Learned estimates of DFT results for known or invented materials (not calculations).

| formula | space group | system | theory | remark | result |
|---|---|---|---|---|---|
| β-Ga0.5Al1.5O3/β-Ga1.25Al0.75O3 heterojunction grown on β-Al0.75In0.25GaO3(010) | - | - | an ML model of a dielectric-dependent hybrid+SOC | this method failed a lab check | hole barrier from β-Al1.5Ga0.5O3 into β-Al0.75Ga1.25O3 -0.2 eV |
| YHf3Ti4SbO18 | #149 | - | ML-PBE0 | - | electronic dielectric constant 4.4 |
| a-Zr0.9Ta0.1O1.49N0.37 gate dielectric on 4H-SiC | - | - | ML-r²SCAN with hybrid band edges | a learned potential made the glass; this method failed a lab check | conduction band offset (CBO, Zr0.9Ta0.1O1.49N0.37 relative to 4H-SiC) -0.2 eV |
| Fm-3m LiI(110) on Pmmm KAuO2(011) | - | - | ML-r²SCAN+rVV10 with HSE06 band edges | - | hole barrier from LiI into KAuO2 0.5 eV |
| Ba3FeP3 | #2 | - | ML-r2SCAN meta-GGA | - | predicted energy band gap 0.4 eV |
| CsDySn2Te5 | Pnma | temperature: 300 | ML-r2SCAN meta-GGA | - | isotropic average of the lattice thermal conductivity tensor at room temperature without isotopic disorder (phonon Boltzmann equation, r2SCAN meta-GGA) 0.4 W/(m K) |
| HfVMn3P5 | #148 | - | ML-r²SCAN+rVV10 | - | ΔH_f -0.8 eV atom⁻¹ |
| Ni15SbSi8O32 | Cm | - | ML-r²SCAN+U | - | K_0 184 GPa |
| a-Tm0.7Ca0.3O1.35 gate dielectric on 3C-SiC | - | - | ML-r²SCAN with hybrid band edges | a learned potential made the glass; this method failed a lab check; 4f levels left out | conduction band offset (CBO, Tm0.7Ca0.3O1.35 relative to 3C-SiC) 2.7 eV |
| WMoSe3S | #156 | - | ML-HSE06+D3 | - | ΔH_f -0.7 eV atom⁻¹ |
| amorphous Si27Cu32C25H16 at 1.885 g/cm³ | - | - | ML-r²SCAN+rVV10 | a learned potential made the glass | E_form 0.3 eV atom⁻¹ |
| ordered Ba0.2Ca0.8Te | #12 | (111) slab | ML-r²SCAN+rVV10 | - | γ_surf 0.5 J/m² |